| Formula | Space group | System | Theory | Formation enthalpy [eV] |
|---|---|---|---|---|
| rhombohedral InSiPSe | R3m | neutral Si vacancy, Si-rich | ML-r²SCAN | 2.12 |
| cubic TiSc₃ | Pm3̄m | neutral Ti vacancy, Ti-rich | ML-r²SCAN | 1.54 |